At the ML-r2SCAN level, AuRh3Sc4 in P4/mmm, No. 123 shows a mean sound speed of 2.78 km/s. At the ML-r2SCAN level, Hf3MnPd2 in P-3m1, No. 164 (remark: probably metallic, and in good metals electrons carry most of the heat) shows a minimum lattice thermal conductivity of 0.693 W/(m K). At the ML-r2SCAN level, Ba2O15Si6Sr in P-1, No. 2 shows a widest phonon gap of 94 cm-1. At the ML-r2SCAN+rVV10 level, ScSb3Se8S in Pna21 shows a zero point energy of 25.8 meV/atom. According to ML-r2SCAN, Ca3Zn2Ga4 in C2/m has a unscreened plasma energy of free electrons of 3.90 eV. According to ML-r2SCAN, F6FrKTc in P-31c, No. 163 has a net moment of 0.313 μB/atom. At the ML-r2SCAN+U level, CdMn4O5 in C2/m, No. 12 shows a hole density of states mass of 4.9 m_e. At the ML-r2SCAN+U level, Ho3Mn6CoO17 in Pbam shows a vibrational free energy (200 K) of 65.1 meV/atom. At the ML-r2SCAN level, GaHo3Se2 in Immm, No. 71 shows a reflectance (dip in reflectance) of 32.2 %. At the ML-r2SCAN+U level, In2Cu(SO4)2(TeO3)2 in P-1 (at 300 K) shows a median lifetime (heat carriers) of 7.8 ps. At the ML-r2SCAN level, Ag4In6Rh9Zr3 in P-3m1, No. 164 shows an elastic constant (C44) of 37.6 GPa. At the ML-r2SCAN level, K5Li6Rb4Sb5 in P-1, No. 2 shows a widest phonon gap of 74 cm-1. According to ML-r2SCAN, Ge3KN3O4 in C2/m, No. 12 has a density of 3.65 g/cm³. At the ML-r2SCAN level, AuBa2Ca3 in P4/mmm, No. 123 shows a Young's modulus of 21.9 GPa. At the ML-r2SCAN+rVV10 level, Ag2CdSSe3Si in Cm, No. 8 shows a mean sound speed of 1.84 km/s. At the ML-r2SCAN shifted to the HSE06 gap level, AcCs3O6P2 in P-3m1, No. 164 shows an onset of direct absorption at 1 per μm of 4.74 eV.